Rough figures, taken from calculations and perturbed at random

## zircon-type HfSiO4, Vac_O-mediated N_O diffusion, charge state +1
approximate r2SCAN results
remark: In r2SCAN a form with the empty site further from the guest, or the host further rearranged, lies up to 0.4 eV below the lowest compact form
ΔE_m ([1 0 0] direction): 3.29 eV

## fluorite-type CaF2, diffusion of interstitial Al, charge state +1
approximate HSE06 results
migration barrier in all three dimensions: 1.04 eV

## zinc-blende InP (F-43m), Zn on In's site next to interstitial H
approximate HSE06 results
pair binding energy (energy cost of separating the pair) for neutral pair from neutral constituents: 2.68 eV

## rutile SnO2, diffusion of interstitial Sb, charge state +5
approximate r2SCAN results
remark: In r2SCAN a form with the displaced host atom further from the guest, or the host further rearranged, lies up to 0.4 eV below the lowest compact form
ΔE_m ([0 0 1] direction): 1.86 eV

## MgO, substitutional Sc on the Mg site
approximate HSE06 results
(+1/0) charge transition level above the VBM: 6 eV

## HfZrO4 (Pc), Al on Hf's site next to Ti on Hf's site, an ordered alloy
approximate HSE06 results
remark: Al_Hf–Ti_Hf can rearrange into a lower defect
pair binding energy (energy cost of separating the pair) for Al_Hf′ + Ti_Hf^{×} -> (Al_Hf-Ti_Hf)′: 0.44 eV

## monoclinic HfO2, defect pair of substitutional Sc on the Hf site and substitutional Al on the Hf site
approximate HSE06 results
remark: the host may rearrange around Al_Hf–Sc_Hf(0)
pair binding energy (energy cost of separating the pair) for neutral pair from neutral constituents: 1.72 eV

## molybdenite (MoS2) (P63/mmc), defect pair of substitutional Ta on the Mo site and substitutional Cl on the S site
approximate HSE06 results
pair binding energy (energy cost of separating the pair) for Cl_S^{×} + Ta_Mo′ -> (Cl_S-Ta_Mo)′: 0.47 eV